Machine-learning estimates, not calculations

{"compound": "BeO", "space_group": "P63mc", "system": "Pt_i^+2, wurtzite", "method": "surrogate HSE06", "migration enthalpy [eV]": 1.57}
{"compound": "cuprite Cu2O", "system": "1NN complex of Be substituting for Cu with substitutional As on the O site", "method": "ML-estimated HSE06", "remark": "shallow levels aren't counted", "energy of the +1/0 transition above the valence band top [eV]": 0.31}
{"compound": "β-Ga2O3", "system": "nearest-neighbor pair of a gallium atom at an interstitial site and magnesium on the gallium site", "method": "ML-predicted HSE06", "binding energy (positive if they attract) (Fermi level at the conduction band's bottom) [eV]": 0.77}
{"compound": "β-Si3N4", "system": "Ge on Si's site next to Y on Si's site", "method": "ML-HSE06", "remark": "shallow levels aren't counted", "+1/0 ionization level above the VBM [eV]": 0.23}
{"compound": "rhombohedral LaAlO3", "space_group": "R-3c", "system": "1NN complex of Sn on the La sublattice with Si at a site normally held by La", "method": "ML-estimated HSE06", "remark": "shallow levels aren't counted", "transition level above valence band (0/-2) [eV]": 4.67}
{"compound": "silicon", "system": "extra Na atom between lattice sites adjacent to a single Cr interstitial", "method": "ML-estimated HSE06", "binding energy of the pair in charge state +2 [eV]": -0.18}
{"compound": "α-quartz SiO2", "system": "complex of magnesium replacing a silicon atom and substitutional sodium on the silicon sublattice", "method": "ML-HSE06", "remark": "shallow levels aren't counted", "thermodynamic -2/-3 level above the valence band [eV]": 4.69}
{"compound": "wurtzite GaN", "system": "nearest-neighbor pair of interstitial Cu and As on the N site", "method": "ML-estimated HSE06", "complex binding energy for total charge +2 [eV]": 0.38}